Surrogate-model predictions for known or invented materials (not calculations):

Calculations on tetragonal Zr<sub>6</sub>V<sub>4</sub>Ga<sub>7</sub>CoRh<sub>6</sub> (space group P4/mmm) with ML-OFR2 yield an estimated energy band gap of 0.00 eV.
Calculations on PrRhO3 (space group Pm-3m) with ML-r²SCAN (remark: 4f levels left out) yield an estimated energy band gap of 0.04 eV.
Calculations on rhombohedral V<sub>4</sub>Ge<sub>2</sub>Sb<sub>2</sub>PO<sub>15</sub> (space group R3m) with ML-r2SCAN+rVV10 yield an estimated energy band gap of 0.82 eV.
With ML-r²SCAN, we obtain for orthorhombic Sc<sub>7</sub>V<sub>2</sub>N<sub>3</sub>O<sub>7</sub> (space group Cmmm) an estimated energy band gap of 0.00 eV.